ML-r²SCAN gives InGa₂CoBi₂Sb₂ (Fmm2) a cohesive energy of 2.85 eV/atom.
ML-r2SCAN+rVV10 gives Ge₂O₃(SO₄) (Pmn2₁) a hole effective mass along c of 14.4 m_0.